- Ni₀.₃₄B₀.₂₃P₀.₄₃ glass: ML-DFT (r2SCAN) (remark: a learned potential made the glass) formation energy -0.10 eV/atom
- AgGaTeS [Cc], point defect As_S: ML-hybrid DFT (HSE06) (remark: further charges may be stable) transition level above valence band (+1/0) 0.02 eV
- rock-salt LiF(100)/tetragonal Zr₃GeO₈(001) interface: ML-r²SCAN+rVV10 (remark: this method failed a lab check) work of separation 0.69 J/m²
- K₂AuPO₄ [P2₁/m], (100) face: ML-DFT (r2SCAN) adsorption energy of CO by r2SCAN -0.37 eV